Estimates for ideal, clean interfaces

When R-3m SrSn2As2(0001) on P63/mmc SrAgP(10-12) is calculated with ML-r²SCAN+rVV10 (remark: this method failed a lab check: work of separation), the interfacial work of separation is 0.73 J/m^2.
When B2 ErMg (110) deposited on D022 NbGa₃ (001) is calculated with ML-r²SCAN+rVV10, the interfacial work of separation is 2.86 J/m^2.
We ran ML-r²SCAN+rVV10 on fcc platinum (110) deposited on orthorhombic La₂TiO₅ (100) (remark: this method failed a lab check: work of separation) and found that its interfacial work of separation is 1.93 J/m^2.
We ran ML-r²SCAN+rVV10 on Pbcn Mo2C(010) on Pnma TiSi(210) and found that its interfacial work of separation is 4.12 J/m^2.
When orthorhombic zirconium monosilicide (001) deposited on cubic ZrIr₃ (100) is calculated with ML-r²SCAN+rVV10, the interfacial work of separation is 5.2 J/m^2.
When cubic Cu₃Au (110) deposited on rhombohedral Al₆Ge₅ (101̄1) is calculated with ML-r²SCAN+rVV10 (remark: this method failed a lab check: work of separation), the interfacial work of separation is 2.38 J/m^2.
When tin (100) deposited on Si-terminated X1 oxyorthosilicate-type lanthanum oxyorthosilicate (010) is calculated with ML-r²SCAN+rVV10 (remark: this method failed a lab check: a work of adhesion's change between two substrates), the interfacial work of separation is 0.47 J/m^2.
We ran ML-r²SCAN+rVV10 on Pm-3m Ni3Si(110) on P63mc ZnO(10-10) (remark: this method failed a lab check: work of separation) and found that its interfacial work of separation is 2.17 J/m^2.
When A15 Nb₃Au (110) deposited on monoclinic bismuth dioxide (100) is calculated with ML-r²SCAN+rVV10 (remark: this method failed a lab check: work of separation), the interfacial work of separation is 4.02 J/m^2.
When yttrium (0001) deposited on tugarinovite-type tungsten dioxide (100) is calculated with ML-r²SCAN+rVV10 (remark: this method has passed no lab check, and failed one on pairs that react), the interfacial work of separation is 2.82 J/m^2.
When fcc silver (111) deposited on fcc copper (110) is calculated with ML-r²SCAN+rVV10, the interfacial work of separation is 2.69 J/m^2.
When cubic Pd₃Sn (100) deposited on triclinic Nb₂Se₉ (001) is calculated with ML-r²SCAN+rVV10 (remark: this method failed a lab check: work of separation), the interfacial work of separation is 1.79 J/m^2.
When orthorhombic aluminum tetraoxycarbide (110) deposited on orthorhombic phosphorus (010) is calculated with ML-r²SCAN+rVV10, the interfacial work of separation is 0.23 J/m^2.
We ran ML-r²SCAN+rVV10 on δ-Ni₂Si (001) deposited on WC-type molybdenum phosphide (101̄1) and found that its interfacial work of separation is 3.56 J/m^2.
We ran ML-r²SCAN+rVV10 on P4/mbm Hf3Ge2(110) on P63mc MoN(11-20) and found that its interfacial work of separation is 3.99 J/m^2.
We ran ML-r²SCAN+rVV10 on trigonal lanthanum oxide (011̄1) deposited on orthorhombic Ge₂ON₂ (110) and found that its interfacial work of separation is 2.04 J/m^2.